Estimated by a model fitted to DFT

hexagonal MgB2(0001) on a cubic GaP(110) substrate / ML-estimated r2SCAN+rVV10 (remark: this method failed a lab check: work of separation) / ideal work of separation (W_sep) 2.23 J/m2
orthorhombic Nb2C(100) on a trigonal SrMg2As2(0001) substrate / ML-estimated r2SCAN+rVV10 (remark: this method failed a lab check: work of separation) / ideal work of separation (W_sep) 2.19 J/m2
Pm-3m PrB6(111) on Fm-3m SrS(100) / ML-estimated r2SCAN+rVV10 (remark: this method failed a lab check: work of separation) / ideal work of separation (W_sep) 0.53 J/m2
Hf(0001)/SrMoO4(001) interface / ML-estimated r2SCAN+rVV10 (remark: this method failed a lab check: a work of adhesion's change between two substrates) / separation work 2.26 J/m2
B2 HoMg(110) on an orthorhombic MoP2(010) substrate / ML-estimated r2SCAN+rVV10 / ideal work of separation (W_sep) 2.82 J/m2
Pm-3m BaSnO3(100) on I4/mmm Pr2O2Te(103) / ML-estimated r2SCAN+rVV10 / ideal work of separation (W_sep) 1.55 J/m2
monoclinic TiS3(001) on a cubic Rb2O(111) substrate / ML-estimated r2SCAN+rVV10 / ideal work of separation (W_sep) 0.44 J/m2
B2 HoRh(110) on a cubic Co2MnSi(110) substrate / ML-estimated r2SCAN+rVV10 / ideal work of separation (W_sep) 3.25 J/m2
Pm-3m ScPt(110) on Fm-3m HfC(100) / ML-estimated r2SCAN+rVV10 / ideal work of separation (W_sep) 2.37 J/m2
α-MoGe2(001) on a monoclinic CuAl(11-2) substrate / ML-estimated r2SCAN+rVV10 / ideal work of separation (W_sep) 3.26 J/m2
Pnnm CrB4(001) on C2/m TaTe2(20-1) / ML-estimated r2SCAN+rVV10 / ideal work of separation (W_sep) 0.99 J/m2
Fm-3m Co(100) on P-3m1 CaO2H2(0001) / ML-estimated r2SCAN+rVV10 (remark: this method failed a lab check: work of separation) / ideal work of separation (W_sep) 0.26 J/m2
Ca(111)/TiC(110) interface / ML-estimated r2SCAN+rVV10 (remark: this method has passed no lab check, and failed one on pairs that react) / separation work 2.96 J/m2
Ca(001)/YF3(010) interface / ML-estimated r2SCAN+rVV10 (remark: this method failed a lab check: a work of adhesion's change between two substrates) / separation work 0.73 J/m2
Fe(110)/TiSi(210) interface / ML-estimated r2SCAN+rVV10 (remark: this method has passed no lab check, and failed one on pairs that react) / separation work 4.08 J/m2
Chevrel-phase Mo3Te4(01-12) on a cubic PdCu3(110) substrate / ML-estimated r2SCAN+rVV10 / ideal work of separation (W_sep) 1.47 J/m2